Estimated by a model fitted to DFT

Task: estimate the surrogate HSE06 result for Ti on O's site next to interstitial Li in tetragonal SrTiO3 in I4/mcm.
Answer: binding energy (positive if they attract) (Ti_O(+4) + Li_i(+1) → Ti_O–Li_i(+5)) 0.04 eV

Q: What does surrogate HSE06 give for a Re atom occupying a Hf site beside Lu at a Hf site in HfO2 in Pca21?
A: The stabilization energy of the pair in Lu_Hf(-1) + Re_Hf(+1) → Lu_Hf–Re_Hf(0) is 0.24 eV.

Q: What does estimated HSE06 give for the V_Zn-Cr_i pair in wurtzite ZnO?
A: The binding energy of the complex formed via v_Zn(-1) + Cr_i(+2) → v_Zn–Cr_i(+1) is 4.41 eV.

Q: What does ML-HSE06 give for Si on Ge's site next to interstitial Be in germanium?
A: The binding energy in the neutral charge state is 0.26 eV.

Task: estimate the ML-estimated HSE06 result for a complex of the Y-on-In substitution and Be on the In sublattice at nearest-neighbour separation in zinc-blende InP.
Answer: binding energy at E_F = mid-gap 0.1 eV

Q: What does estimated HSE06 give for As on C's site next to Zr on C's site in C in Fd-3m?
A: The association energy for As_C(+1) + Zr_C(+1) → As_C–Zr_C(+2) is -1.14 eV.

Task: estimate the estimated HSE06 result for a complex of a Na_Si substitution and titanium in place of one hafnium atom in hafnon (HfSiO4).
Answer: energy released by the reaction Na_Si(-3) + Ti_Hf(-1) → Na_Si–Ti_Hf(-4) -0.62 eV

Q: What does ML-estimated HSE06 give for an Al_Cd substitution paired with substitutional As on the Te sublattice in zinc-blende CdTe?
A: The binding energy (positive if they attract) (Al_Cd(+1) + As_Te(-1) → Al_Cd–As_Te(0)) is 0.59 eV.

Q: What does estimated HSE06 give for a nearest-neighbor pair of interstitial Na and a Cr atom at an interstitial site in zinc-blende BAs?
A: The binding energy (attraction positive) for Cr_i(0) + Na_i(+1) → Cr_i–Na_i(+1) is 0.43 eV.

Task: estimate the surrogate HSE06 result for the Re_Zn-H_i complex in ZnTe in F-43m.
Answer: binding energy with pair and constituents neutral 2.03 eV

Task: estimate the ML-estimated HSE06 result for substitutional P on the As site as a nearest neighbour of one Ba atom in place of a host In atom in CuAu-I ordered InGaAs2 in P-4m2 (an ordered alloy).
Answer: binding energy (Fermi level at the valence band's top) 0.29 eV

Task: estimate the estimated HSE06 result for the Co_i defect and one O atom in place of a host C atom side by side in 4H-SiC.
Answer: binding energy (positive if they attract) (Fermi level at the valence band's top) -1.69 eV

Task: estimate the estimated HSE06 result for the 1NN complex of an interstitial Cr atom with one Cu atom in an interstitial position in diamond cubic Si in Fd-3m.
Answer: binding energy at E_F = the conduction band's bottom 0.66 eV

Task: estimate the ML-estimated HSE06 result for the complex formed by a vanadium interstitial defect and a Nb atom occupying a Si lattice site in quartz (SiO2) in P3_221, No. 154.
Answer: binding energy of the complex (positive means attraction) for Nb(Si)[0] + vanadium(i)[+1] ⇌ (Nb(Si)–vanadium(i))[+1] 1.1 eV

Task: estimate the ML-HSE06 result for Se on N's site next to Se on N's site in h-BN in P63/mmc.
Answer: pair binding energy (Se_N(-1) + Se_N(0) → Se_N–Se_N(-1)) 0.73 eV

Q: What does ML-HSE06 give for the In_Zr-H_i pair in monoclinic ZrO2 in P21/c?
A: The binding energy (positive if they attract) (Fermi level at the conduction band's bottom) is -0.08 eV.

Q: What does estimated HSE06 give for Na substituting for Al paired with substitutional Sn on the Al sublattice in wurtzite AlN in P63mc?
A: The binding energy in the neutral charge state is 4.23 eV.

Q: What does surrogate HSE06 give for F occupying one O site directly beside Ti on the Y sublattice in cubic Y2O3 in Ia-3?
A: The neutral-state association energy is 0.79 eV.

Task: estimate the surrogate HSE06 result for the Te-on-Sb substitution adjacent to one Re atom in place of a host Ga atom in zinc-blende GaSb in F-43m.
Answer: energy lowering upon pairing, Re_Ga(-1) + Te_Sb(+1) → Re_Ga–Te_Sb(0) 0.55 eV

Task: estimate the estimated HSE06 result for a complex of Ga at an As site and Y at a Ga site in zinc-blende GaAs.
Answer: energy lowering upon pairing, Ga_As(+1) + Y_Ga(0) → Ga_As–Y_Ga(+1) 0.35 eV

Task: estimate the ML-predicted HSE06 result for the nearest-neighbour configuration of Zn occupying one Si site and Zn at a site normally held by Si in orthorhombic Si2N2O.
Answer: binding energy evaluated at the conduction band's bottom -2.21 eV

Q: What does ML-predicted HSE06 give for the Fe interstitial and the Lu_Be substitutional defect side by side in wurtzite BeO in P63mc?
A: The pair binding energy (Lu_Be(+1) + Fe_i(+1) → Lu_Be–Fe_i(+2)) is -0.51 eV.

Q: What does ML-estimated HSE06 give for a nearest-neighbor pair of a Ti_Zn substitution and fluorine at a selenium site in zinc-blende ZnSe?
A: The binding energy (positive if they attract) (Fermi level at mid-gap) is 0.18 eV.

Task: estimate the ML-predicted HSE06 result for Sr at a site normally held by Ga paired with Sc at a site normally held by Ga at nearest-neighbour distance in α-GaN.
Answer: energy gain upon Sc_Ga(0) + Sr_Ga(0) → Sc_Ga–Sr_Ga(0) 0.06 eV

Task: estimate the surrogate HSE06 result for substitutional C on the Si site paired with a single C atom replacing Si at nearest-neighbour distance in beta-Si3N4 in P63/m.
Answer: charge-conserving binding energy for C_Si(-1) + C_Si(0) → C_Si–C_Si(-1) 1.15 eV

Q: What does ML-estimated HSE06 give for Sn substituting for O and B at a site normally held by Sn on neighbouring sites in rutile SnO2 in P42/mnm?
A: The complex binding energy for total charge +1 is 3.58 eV.

Q: What does estimated HSE06 give for the 1NN complex of one Ta atom in place of a host W atom with Ga substituting for W in 2H-WSe2 in P63/mmc?
A: The binding energy of the pair in charge state -1 is 0.1 eV.

Task: estimate the surrogate HSE06 result for the C_Mg-F_i pair in MgO in Fm-3m.
Answer: defect-pair binding energy for C_Mg(-2) + F_i(-1) → C_Mg–F_i(-3) 0.43 eV

Q: What does surrogate HSE06 give for Sb substituting for Al next to a vacant Al site in rhombohedral LaAlO3?
A: The E_B (neutral) is 6.18 eV.

Task: estimate the ML-HSE06 result for the Al_O-Na_Al complex in α-Al2O3.
Answer: energy lowering upon pairing, Al_O(+5) + Na_Al(-2) → Al_O–Na_Al(+3) 5.22 eV

Task: estimate the estimated HSE06 result for a nearest-neighbor pair of a fluorine atom at an interstitial site and yttrium at a germanium site in zinc-blende SiGe in F-43m (an ordered alloy).
Answer: binding energy with the Fermi level at the valence band's top 0.94 eV

Task: estimate the ML-HSE06 result for O occupying one Zn site in the first coordination shell of the Ca_Zn substitutional defect in InGaZnO4 in P2/m (an ordered alloy).
Answer: binding energy in the neutral charge state 0.65 eV